Surrogate-model predictions

formula & space group & system & theory & migration barrier [eV] \\
\hline
tetragonal ZrO$_{2}$ & P4$_{2}$/nmc, tetragonal & interstitial Co diffusion, q=+1 & surrogate r²SCAN & 2.03 \\
bulk 2H-WSe$_{2}$ & P6$_{3}$/mmc, hexagonal & interstitial Si diffusion, q=-2 & surrogate r²SCAN & 1.28 \\
ZnSe & - & interstitial Sn diffusion, q=0 & ML-r²SCAN & 0.69 \\
orthorhombic Si$_{2}$N$_{2}$O & Cmc2$_{1}$, orthorhombic & interstitial Cr diffusion, q=0 & surrogate HSE & 0.53 \\
3C-SiC & F-43m, cubic & vacancy-assisted diffusion of substitutional vanadium on C sites, q=+1 & ML-predicted HSE & 5.76 \\
GaP & - & interstitial Pt diffusion, q=+2 & estimated r²SCAN & 1.03 \\
AlAs & - & interstitial La diffusion, q=+1 & ML-predicted HSE & 1.57 \\
diamond-cubic C & Fd-3m, cubic & vacancy-assisted diffusion of substitutional Si on C sites, q=0 & ML-r²SCAN & 7.8 \\
ZnO & - & interstitial Co diffusion, q=0 & estimated r²SCAN & 0.51 \\
YOF & R-3m & Br migration by the interstitial mechanism, rhombohedral, charge -1 & ML-predicted HSE & 1.48 \\
TiO2 & P42/mnm & Al migration by the interstitial mechanism, rutile, charge +1 & estimated r²SCAN & 1.17 \\